Estimates, from a fitted model

Columns: ML-estimated total thermal conductivity [W/(m K)]; ML-estimated volume per atom [Å³ per atom]
Ca2.8224Sr0.0576Cu0.09Mn0.03Al2Si3O12 6.8 10.4
Sc3TaO7 2.30 11.6
Bi12CeNi4 6.9 26
Ag3GeP7 1.56 19.4
Sn0.99Ti0.01Te 3.28 32
LiLu(WO4)2 3.05 11.8
rhombohedral Se0.75S0.25 (R-3) 1.36 27
CuNa0.04Ag0.96S 0.409 17.9
CuI2 1.48 32
Cl9Cs3Rb3Sc 0.61 35
FeAs1.4P0.6 10.0 14.5
Bi2HoO7Ta 1.01 14.1
monoclinic KS8Te2Tm (C2/c) 0.97 26
AlLiS2 10.4 19.7
Li2P2Sr 3.39 18.9
Tl2GeS3 0.56 27
GaMnS3 3.14 19.8
F6Rb3Sc 1.28 19.3
ClBr 1.24 31
KSbTe2 0.80 35
BaF1.9I0.1 3.08 20
monoclinic O9ScV3 (Cc) 3.32 15.7
MgSiTeO6 7.1 10.5
Ca4Fe3LuS10 1.84 22
Bi4Co4Zr3 5.1 19.5
CaCl3 1.89 28
O7Y2Zr2 2.21 13.1
AuInS2 3.53 23
Sb3Sn 14.5 29
FeBrO 6.9 18.4
orthorhombic PBr0.02Cl0.98O (Pmmn) 3.40 22
BiPdTl 14.3 23